# Surrogate-model predictions for known or invented materials (not first-principles results)

iron(110) bonded to B-terminated rhenium diboride-structured rhenium diboride (0001) by ML-r2SCAN+rVV10 (remark: this method failed a lab check) -> interfacial cleavage energy 4.2 J m⁻²